1. Ni(Ru) alloy at 750 K: ML-r2SCAN meta-GGA ΔG_seg at grain boundaries -0.23 eV
2. a-Co78B9Fe13: ML-r2SCAN meta-GGA (remark: a learned potential made the glass) gravimetric density 8.50 g/cc
3. HfMoO4 (Pmc21): ML-r2SCAN+U enthalpy of formation -2.89 eV per atom
4. Ni2GeO4 (#166): ML-r2SCAN+U and PBEsol+U electronic dielectric constant 4.63
5. monolayer Sb2Te3 on ZrSiTe: ML-r2SCAN+rVV10 with HSE06 band edges (remark: this method failed a lab check) Schottky barrier Φn 0.39 eV
6. cubic TiRu (100) on an orthorhombic Sr2SnS4 (010) substrate: ML-r2SCAN+rVV10 (remark: this method failed a lab check) work of separation per unit area 2.44 J m⁻²
7. VTe2 contact to 1L WSSe (S side down): ML-r2SCAN+rVV10 rigid work of separation 0.29 J m⁻²
8. amorphous SiO2/HfO2 with a mixed-oxide dipole layer (75% Na, 25% Ta): ML-r2SCAN meta-GGA (remark: a learned potential made the glass; this method failed a lab check; the HfO2 is largely crystalline) threshold-voltage change (ΔVTH) -1.332 V
9. Rh(111) on B-ended HfB2(0001) (aluminium diboride structure): ML-r2SCAN+rVV10 (remark: this method failed a lab check) interface separation energy 5.24 J m⁻²
10. KFeTeSeO8 (#150): ML-HSE06 hybrid DFT electronic dielectric constant 3.20
11. Sb2S3 (#12), Al substitutional on Sb, at the allowed chemical potentials that minimize its formation energy: ML-r2SCAN+rVV10 with HSE06 band edges (remark: further charges may be stable) ΔHf (EF = E_VBM + Eg/2) 0.67 eV
12. MgAs2 (#98), Nb substitutional on As: ML-DD-RSH-CAM (remark: further charges may be stable) (+/0) CTL above the VBM 0.89 eV
13. non-crystalline As46Se54: ML-r2SCAN+rVV10 (remark: a learned potential made the glass) formation energy per atom (E_form) -0.02 eV per atom
14. cubic SrO (100) contacted by trigonal Ta2C (0001), fit 2: ML-r2SCAN+rVV10 with HSE06 band edges (remark: this method failed a lab check) Schottky barrier Φn 0.80 eV
15. KNbO3/SrHfO3 on SrHfO3(001): an ML model of a dielectric-dependent hybrid + SOC (remark: this method failed a lab check) valence band step from SrHfO3 to KNbO3 0.74 eV
16. Zr2CoPt (#38): ML-r2SCAN meta-GGA predicted Eg 0.00 eV